Within ML-r²SCAN with HSE06 band edges, a phosphorus-for-sulfur substitution (P_S) in SrS₃ [P4̄2₁m] (in the growth regime where the defect forms most readily) (remark: further charges may be stable) is found to have a formation energy with Fermi level in mid gap of 1.83 eV.

Within ML-r²SCAN+rVV10 with HSE06 band edges, interstitial Mg in Mg4Hg2Te2SeS3 [P4/nmm] (in the growth that favours it most) (remark: further charges may be stable) is found to have a formation energy with Fermi level in mid gap of 1.71 eV.

A chromium-for-antimony substitution (Cr_Sb) in ZnSb [Pbca] (in the growth regime where the defect forms most readily) was studied in ML-r²SCAN with HSE06 band edges (remark: further charges may be stable), where its formation energy with Fermi level in mid gap equals 1.70 eV.

Within ML-r²SCAN with HSE06 band edges, an oxygen-site vacancy (V_O) in Bi₂O₂Se [I4/mmm] (in the growth regime where the defect forms most readily) (remark: further charges may be stable) is found to have a formation energy with Fermi level in mid gap of 0.00 eV.

Interstitial calcium (Caᵢ) in RaCa(CO₃)₂ [P321] (in the growth regime where the defect forms most readily) was studied in ML-r²SCAN with HSE06 band edges (remark: further charges may be stable), where its formation energy with Fermi level in mid gap equals 3.43 eV.

Within an ML model of the study of a defect (r²SCAN+rVV10, against HSE06's band edges), a potassium-for-tungsten substitution (K_W) in WSe₂ [P6₃/mmc] (remark: further charges may be stable) is found to have a defect's formation energy in mid-gap, under the growth that favours it of 4.59 eV.

Within ML-r²SCAN+rVV10 with HSE06 band edges, C on P's site in CdZnSi2P4 [Pc] (in the growth that favours it most) (remark: further charges may be stable) is found to have a formation energy with Fermi level in mid gap of 1.62 eV.

Within an ML model of the study of a defect (r²SCAN, against HSE06's band edges, with one trapped carrier's self-interaction removed), a nickel-for-tin substitution (Ni_Sn) in Ba₁₆Sn₇SiS₃₂ [P1] (remark: further charges may be stable) is found to have a defect's formation energy in mid-gap, under the growth that favours it of 0.97 eV.

Within ML-r²SCAN with HSE06 band edges, Mg on Na's site in NaVO3 [P-1] (in the growth that favours it most) (remark: further charges may be stable) is found to have a formation energy with Fermi level in mid gap of -0.15 eV.

Within ML-r²SCAN with HSE06 band edges, a holmium-for-yttrium substitution (Ho_Y) in Y₆ZnSi₂S₁₄ [P3] (in the growth regime where the defect forms most readily) (remark: further charges may be stable) is found to have a formation energy with Fermi level in mid gap of -0.03 eV.

Within an ML model of the study of a defect (r²SCAN, against HSE06's band edges, with one trapped carrier's self-interaction removed), V on Ta's site in Li2TaNbO6 [R3] (remark: further charges may be stable) is found to have a defect's formation energy in mid-gap, under the growth that favours it of 0.82 eV.

Within an ML model of the study of a defect (r²SCAN, against HSE06's band edges), an interstitial silver atom (Agᵢ) in MgMoO₄ [C2/m] (remark: further charges may be stable) is found to have a defect's formation energy in mid-gap, under the growth that favours it of 1.04 eV.

Mg on Sc's site in ScN [Fm-3m] (in the growth that favours it most) was studied in ML-r²SCAN with HSE06 band edges (remark: further charges may be stable), where its formation energy with Fermi level in mid gap equals 0.69 eV.

A selenium-for-phosphorus substitution (Se_P) in CdP₂ [I4₁22] (in the growth regime where the defect forms most readily) was studied in ML-r²SCAN with HSE06 band edges (remark: further charges may be stable), where its formation energy with Fermi level in mid gap equals 1.15 eV.

Within ML-r²SCAN+rVV10 with HSE06 band edges, an arsenic-for-francium substitution (As_Fr) in FrCsS [I4̄] (in the growth regime where the defect forms most readily) (remark: further charges may be stable) is found to have a formation energy with Fermi level in mid gap of 1.33 eV.

Within an ML model of the study of a defect (r²SCAN+rVV10, against HSE06's band edges), interstitial H in AgAlTeSe [I212121] (remark: further charges may be stable) is found to have a defect's formation energy in mid-gap, under the growth that favours it of 1.71 eV.